Rough figures, taken from calculations and perturbed at random

{"formula": "monoclinic HfO2", "sg": "P2_1/c", "case": "complex formed by Sn replacing Hf and Y replacing Hf", "xc": "approximate HSE06", "transition level above valence band (-1/-3) [eV]": 5.17}
{"formula": "4H-SiC", "case": "complex formed by B replacing C and a vacancy on the Si sublattice", "xc": "approximate HSE06", "remark": "B_C–v_Si(0) can rearrange into a lower defect; B_C–v_Si(-1) can rearrange into a lower defect; B_C–v_Si can rearrange into a lower defect", "transition level above valence band (0/-1) [eV]": 0.94}